Estimates, from a fitted model

Table. ML-estimated thermal conductivity [W m⁻¹ K⁻¹].
ZnSnP0.54As1.46 [I-42d]: 3.1
Al$_{0.24}$B$_{0.76}$N: 41
YSbSe2O: 1.6
MgSnAs$_2$: 5.6
Tl$_2$SrPbS$_4$: 0.58
Pd(AuF$_4$)F: 1.9
NdBSb: 12
K$_5$RbSe$_3$: 1.8
NaAgS [Cmc2$_1$, No. 36]: 0.8
Hg$_{0.82}$Cd$_{0.18}$Se [F$\bar{4}$3m, No. 216]: 0.9
Zn$_{0.79}$Cd$_{0.21}$S: 5.4
CaAsTe$_3$: 0.8
Nd$_6$W$_8$O$_{33}$: 2.0
NaZnTi$_2$F$_{11}$: 1.6
Ca3ZnHg9Te10Se3: 0.35
CsAgI$_2$: 0.26